Cu<sub>5</sub>C<sub>3</sub>N (P3m1) was studied in ML-r2SCAN+rVV10, where its plasma frequency equals 4.01 eV.
Ni<sub>3</sub>HgPd<sub>3</sub>S<sub>2</sub>O<sub>4</sub> (P-62m) was studied in ML-DFT (r2SCAN), where its bulk modulus equals 133 GPa.
ordered BaMg<sub>0.25</sub>Zn<sub>0.75</sub>F<sub>4</sub>(1 1 0) surface (P1) (from the bulk band edges) was studied in ML-DFT (r2SCAN), where its ionization potential equals 7.18 eV.
Fm-3m ScSb(100) on Aea2 Si2CN4(100) was studied in ML-r2SCAN+rVV10 with HSE06 band edges (remark: this method failed a lab check), where its electron barrier equals 3.07 eV.
an InGaAs (25% In)/AlAsSb (75% Sb) heterostructure on GaAs(001) was studied in ML-HSE06 + spin-orbit coupling (remark: this method failed a lab check), where its electron barrier from the first layer into the second equals 0.25 eV.
A molybdenum-on-nickel antisite in Ni<sub>2</sub>Mo<sub>3</sub>O<sub>8</sub> (P6<sub>3</sub>mc) (defect formation energy minimized over growth conditions) was studied in ML-r2SCAN with HSE06 band edges (remark: further charges may be stable), where its formation energy with Fermi level in mid gap equals 1.22 eV.
a LiBr(100)/NiSb(10-10) stack, fit 4 was studied in ML-r2SCAN+rVV10 (remark: this method failed a lab check), where its work of separation equals 0.29 J/m².
Within ML-DFT (r2SCAN), V<sub>2</sub>Nb<sub>4</sub>As<sub>3</sub>(0 0 1) surface (Immm) is found to have a surface energy of 1.61 J/m2.
An aluminum atom occupying a silicon lattice site in alpha-CaSiN<sub>2</sub> was studied in ML-hybrid DFT (HSE06) (remark: further charges may be stable), where its transition level above valence band (0/-1) equals 0.50 eV.
Within ML-DFT (r2SCAN), MgHfZrCa (I4/mmm) is found to have a bulk modulus of 45.8 GPa.
Be<sub>2</sub>Al<sub>2</sub>B<sub>8</sub>O<sub>9</sub> (P2<sub>1</sub>/c) was studied in ML-DFT (r2SCAN), where its bulk modulus equals 161 GPa.
Within ML-r2SCAN+rVV10, Mg<sub>2</sub>BiTe (P-43m) is found to have a predicted band gap of 0.00 eV.
amorphous Si40Al38Y22 oxide was studied in ML-DFT (r2SCAN) (remark: a learned potential made the glass), where its static dielectric constant equals 8.3.
the interface between Ni(111) and KBr(110) (rock salt structure) was studied in ML-r2SCAN+rVV10 with HSE06 band edges, where its electron barrier equals 2.10 eV.
amorphous Sn<sub>0.29</sub>Se<sub>0.71</sub> was studied in ML-r2SCAN+rVV10 (remark: a learned potential made the glass), where its Young's modulus equals 20.6 GPa.
Li<sub>2</sub>LaBiTe<sub>4</sub> (P2/m) was studied in ML-hybrid DFT (HSE06), where its predicted band gap equals 1.76 eV.
Ba<sub>4</sub>Sr<sub>8</sub>S<sub>9</sub>O<sub>3</sub> (Cm) was studied in ML-HSE06+D3, where its predicted band gap equals 3.45 eV.
amorphous Ga<sub>0.18</sub>As<sub>0.13</sub>Te<sub>0.13</sub>S<sub>0.56</sub> was studied in ML-r2SCAN+D3 (remark: a learned potential made the glass), where its predicted gap without tail states equals 1.40 eV.
Hg<sub>3</sub>WO<sub>6</sub> (R3) was studied in ML-hybrid DFT (HSE06), where its electronic permittivity equals 5.51.
Nd7ZnV8O16 (P-1) was studied in ML-hybrid DFT (HSE06) (remark: 4f levels left out), where its predicted band gap equals 0.81 eV.
Within ML-DFT (r2SCAN), Y<sub>4</sub>As<sub>3</sub>(01-15) surface (R-3m) is found to have a work function of 3.26 eV.
Within ML-RPBE, AlSb(1 0 0) surface (Cmcm) is found to have a work function of 4.46 eV.
Within ML-r2SCAN+rVV10 with HSE06 band edges, a vacancy on the selenium sublattice in Ag<sub>2</sub>MgGeSe<sub>2</sub>S<sub>2</sub> (C2) (defect formation energy minimized over growth conditions) (remark: further charges may be stable) is found to have a formation energy with Fermi level in mid gap of 1.77 eV.
Al<sub>2</sub>TeO<sub>6</sub> (Pnnm) (temperature: 300) was studied in ML-DFT (r2SCAN), where its mean lattice thermal conductivity with one isotope of each element at 300 K by the Boltzmann equation in r2SCAN equals 25.2 W/(m K).